Formula & Theory & Remark & Work of separation [J/m2] \\
\hline
MgTl2Se4 homobilayer & ML-r2SCAN+rVV10 & this method failed a lab check & 0.275 \\
Au3TeOs7 homobilayer & ML-r2SCAN+rVV10 & this method failed a lab check & 0.456 \\
MgGa2Se4 homobilayer & ML-r2SCAN+rVV10 & this method failed a lab check & 0.246 \\
Ta2AgF12 homobilayer & ML-r2SCAN+rVV10 & this method failed a lab check & 0.259 \\